According to ML-r²SCAN, Pd4Sr2GeP3 (space group P4mm, No. 99) has a rigidity modulus of 45.8 GPa.